Approximate values: calculated results with some random noise added.

The short answer is that the approximate dielectric-dependent hybrid+SOC conduction band offset ΔE_c (positive if lower in the first layer) for AgNbO3/KTa0.75Nb0.25O3, pseudomorphic on KTaO3(001) (remark: this method failed a lab check: barrier for electrons) is 0.24 eV.
Within the approximate HSE06 approximation, the trap level E_t − E_v (-/2-) for C_N-O_N in β-Si3N4 (remark: C_N–O_N(-1) has rearranged away from the named sites; the host may rearrange around C_N–O_N(-1); C_N–O_N(-2) has rearranged away from the named sites; the host may rearrange around C_N–O_N(-2)) takes the value about 4.9 eV.
At the approximate HSE06 level, the E_b for Fermi level in the middle of the gap (energy released on pairing) for F_O-Y_Zr in ZrSiO4 (I4_1/amd) is 0.65 eV.
Method: approximate HSE06; property: trap level E_t − E_v (2+/+); structure: O_C-Sn_C in C (Fd-3m); value: about -0.4 eV.
According to approximate r2SCAN+rVV10, the work of adhesion W_adh for rigid separation for single-layer WSe2 on a Mo(100) electrode equals 1.53 J/m^2.
The value we adopt for the approximate r2SCAN with HSE06 band edges p-SBH of crystalline HfTaN2 on top of HfSiO4, with 7 interfacial O atoms per nm² (remark: a learned potential made the glass; doubtful) is 3.80 eV.
Using approximate r2SCAN+rVV10 with HSE06 band edges, we find that the valence band offset ΔE_v (positive if lower in the substrate) for R-3m Bi2Se3(0001) on Cmcm DyCl3(001) (remark: 4f levels left out) is 2.8 eV.
In approximate HSE06+SOC, the valence band offset ΔE_v (positive if lower in the second layer) associated with InP/In0.875Ga0.125As0.5625P0.4375, pseudomorphic on InP(001) is about -0.4 eV.
The approximate HSE06 value of the trap depth E_c − E_t (2+/+) for Mg_In-Mo_In in bixbyite In2O3 is about 0.5 eV.
Approximate HSE06 energy on the substitutional site in the interior of Ge relative to the main interface site for Si in place of Ge at the interface of GaAs on Ge(001) (1.55×10¹⁴ per cm²): about 0.1 eV.
Using approximate HSE06, we find that the trap level E_t − E_v (0/-) for Al on C's site next to S on C's site in C (Fd-3m) is about 4.55 eV.
In this work, the maximum E_saddle among steps that move the dopant for Ru migration by the vacancy mechanism in Mo (Im-3m, bcc, on Mo's site, paired with a vacancy of Mo) at the approximate r²SCAN level is 1.23 eV.
